Machine-learning estimates, not calculations

formula  functional  remark  work of separation [J m⁻²]
MAX-phase Zr2InN(0001) on hexagonal ZrNi3(0001)  estimated r2SCAN+rVV10  -  4.3
cubic TiIr3(100) on cubic Fe(100)  estimated r2SCAN+rVV10  -  4.77
cubic LuMg(100) on rhombohedral CdCl2(0001)  estimated r2SCAN+rVV10  this method failed a lab check: work of separation  1.95
hexagonal ZrB2(11-20) on rhombohedral B13C2(01-15)  estimated r2SCAN+rVV10  -  3.74
tetragonal TiAl3(101) on rutile-type RuO2(101)  estimated r2SCAN+rVV10  -  4.5
Fm-3m PbS(111) on I4/mmm Ba2PbO4(001)  estimated r2SCAN+rVV10  -  0.56
cubic KMgF3(110) on tetragonal CuInSe2(110)  estimated r2SCAN+rVV10  -  0.74
hexagonal Tc(10-10) on tetragonal CdSiAs2(110)  estimated r2SCAN+rVV10  this method failed a lab check: work of separation  2.66
δ-TaNi3(001) on trigonal Er2O2Se(0001)  estimated r2SCAN+rVV10  this method failed a lab check: work of separation  1.83
cubic LaMg(110) on hexagonal TiSe(10-10)  estimated r2SCAN+rVV10  -  1.57
monoclinic CuAl(001) on tetragonal Pt2Si(100)  estimated r2SCAN+rVV10  -  3.09
tetragonal Ba2ZrO4(001) on orthorhombic BaCl2(100)  estimated r2SCAN+rVV10  -  0.29